Surrogate-model predictions

Task: estimate the ML-predicted r2SCAN+rVV10 result for Fd-3m HfMo2(111) on P-3m1 HfS2(0001) (remark: this method failed a lab check: work of separation).
Answer: interfacial work of separation 1.99 J/m2

Q: What does ML-predicted r2SCAN+rVV10 give for FeGa3(101) covered by TmIn3(110) (remark: this method failed a lab check: work of separation)?
A: The interfacial work of separation is 2.33 J/m2.